Machine-learning estimates, not calculations

ML-r2SCAN+rVV10 run on Ccce AuSn4(010) deposited on P6/mmm ScB2(10-11) finished: work of separation = 1.8 J m⁻²
ML-r2SCAN+rVV10 run on Pnma PtGe(001) deposited on Cmce CoGe2(201) finished: work of separation = 2 J m⁻²
ML-r2SCAN+rVV10 run on P-3m1 CaZn2P2(0001) deposited on I4/mcm AgAuF4(112) finished: work of separation = 0.8 J m⁻²
ML-r2SCAN+rVV10 run on P6/mmm TaB2(10-11) deposited on P-3m1 Ti2O(0001) finished: work of separation = 4.9 J m⁻²